These calculated values have been blurred a little, so none is exact

## orthorhombic yttrium fluoride, interstitial copper (Cu(i)) diffusion, q = +2, unpaired electrons: 1
approximate r2SCAN results
migration barrier Em in the [0 1 0] direction: 1.46 eV

## zinc-blende ZnS, interstitial magnesium (Mg(i)) diffusion, q = +2
approximate HSE06 results
E_mig for 3D diffusion: 0.59 eV

## fluorite-type calcium fluoride, nickel–vacancy pair moving on the calcium sublattice, q = -2, unpaired electrons: 2
approximate HSE06 results
E_mig for 3D diffusion: 1.59 eV

## corundum alumina, interstitial silicon (Si(i)) diffusion, q = +4
approximate r2SCAN results
remark: r2SCAN's barrier changed by +0.51 eV from the smaller supercell to the larger, so it may not be converged in the cell's size
E_mig for 3D diffusion: 3.13 eV

## rock-salt magnesium oxide, interstitial zirconium (Zr(i)) diffusion, q = +4
approximate r2SCAN results
remark: 1 of the search's elastic bands or relaxations gave no result, which could hide a lower path; r2SCAN's barrier changed by -0.43 eV from the smaller supercell to the larger, so it may not be converged in the cell's size
E_mig for 3D diffusion: 4.08 eV

## wurtzite beryllium oxide, interstitial silver (Ag(i)) diffusion, q = 0, unpaired electrons: 1
approximate HSE06 results
migration barrier in the (0 0 1) plane: 1.08 eV

## anatase titanium dioxide, interstitial molybdenum (Mo(i)) diffusion, q = +6
approximate r2SCAN results
E_mig for 3D diffusion: 1.9 eV

## ordered crystalline IGZO, interstitial antimony (Sb(i)) diffusion, q = +3
approximate r2SCAN results
remark: In r2SCAN a form with the displaced host atom further from the guest, or the host further rearranged, lies up to 0.3 eV below the lowest compact form
migration barrier Em in the [0 1 0] direction: 1.22 eV

## GaAs (F-43m), N migration by the vacancy mechanism, zinc-blende, on As's site, paired with a vacancy of As, charge +1
approximate r2SCAN results
E_mig for 3D diffusion: 2.89 eV

## rhombohedral lithium tantalate, interstitial gold (Au(i)) diffusion, q = +1
approximate r2SCAN results
remark: The r2SCAN search in 80 sites also met a path whose top is at only about 1.3 eV
migration barrier in the (0 0 1) plane: 1.27 eV

## Cu2O (Pn-3m), Mg migration by the interstitial mechanism, cuprite, charge +2
approximate r2SCAN results
remark: The lowest form's or the saddle's largest moves, in the smaller cell and then in HSE06, add up to over 0.8 Å, so HSE06's value is less sure
E_mig for 3D diffusion: 0.31 eV

## Ir (Fm-3m), Si migration by the vacancy mechanism, fcc, on Ir's site, paired with a vacancy of Ir
approximate r2SCAN results
E_mig for 3D diffusion: 1.49 eV

## wurtzite gallium nitride, phosphorus–vacancy pair moving on the nitrogen sublattice, q = +1
approximate r2SCAN results
E_mig for 3D diffusion: 4.19 eV

## SnO (P4/nmm), Cl migration by the vacancy mechanism, tetragonal, on O's site, paired with a vacancy of O, charge +3
approximate HSE06 results
remark: The lowest form's or the saddle's largest moves, in the smaller cell and then in HSE06, add up to over 0.8 Å, so HSE06's value is less sure
migration barrier in the (0 0 1) plane: 0.74 eV

## tetragonal strontium titanate, interstitial tungsten (W(i)) diffusion, q = +6
approximate r2SCAN results
remark: In r2SCAN a form with the displaced host atom further from the guest, or the host further rearranged, lies up to 0.1 eV below the lowest compact form
E_mig for 3D diffusion: 4.17 eV

## zinc-blende ZnSe, indium–vacancy pair moving on the zinc sublattice, q = -1
approximate r2SCAN results
E_mig for 3D diffusion: 1.16 eV